Estimates from a network trained on simulations (not simulated directly)

Calculations on Ca10Si2Pt3Au6 (space group Cmce) with ML-r²SCAN yield a ρ(300 K) of 61 micro-ohm cm. Calculations on Ta9Mn5Fe10Ni6C5 (space group Fd-3m) with ML-GGA-PBEsol yield a ρ(300 K) of 150 micro-ohm cm. Calculations on W₄VSi₃ (space group I4/mcm, no. 140) with ML-r²SCAN yield a ρ(300 K) of 61 micro-ohm cm. With ML-PBEsol + SOC, we obtain for Zr₅GeN₃ (space group P6₃/mcm, no. 193) a ρ(300 K) of 64 micro-ohm cm. Calculations on Dy2ZnCuB2Pd2 (space group P4/nmm) with ML-r²SCAN yield a ρ(300 K) of 35.3 micro-ohm cm. With ML-r²SCAN, we obtain for MnFeAsF (space group I-4) a ρ(300 K) of 89 micro-ohm cm. With ML-r²SCAN, we obtain for Ba8Sr6Pt (space group R-3) a ρ(300 K) of 78 micro-ohm cm. With ML-GGA-PBEsol, we obtain for Mn6Ga6AlSi5 (space group P4mm) a ρ(300 K) of 53 micro-ohm cm. With ML-r²SCAN, we obtain for Ag5Sr2O6 (space group P-31m) a ρ(300 K) of 94 micro-ohm cm. With ML-r²SCAN, we obtain for YTi3Ga5PdRh4 (space group P1) a ρ(300 K) of 100 micro-ohm cm. With ML-GGA-PBEsol, we obtain for OsCuSrO₅ (space group C2/c, no. 15) a ρ(300 K) of 112 micro-ohm cm. Calculations on Mn₆Zr₆Hf₃C₃N₂ (space group R3̄m, no. 166) with ML-PBEsol + SOC yield a ρ(300 K) of 122 micro-ohm cm. Calculations on ZrMn2Ga2 (space group I4/mmm) with ML-r²SCAN yield a ρ(300 K) of 55 micro-ohm cm. Calculations on ZnRhLa₆ (space group I4/mmm, no. 139) with ML-GGA-PBEsol yield a ρ(300 K) of 114 micro-ohm cm. Calculations on BiCo₆Lu₂N₄ (space group P6₃/mmc, no. 194) with ML-r²SCAN yield a ρ(300 K) of 75 micro-ohm cm. Calculations on Ir₈SnNi₈Mn₇ (space group C2/m, no. 12) with ML-r²SCAN yield a ρ(300 K) of 45.5 micro-ohm cm.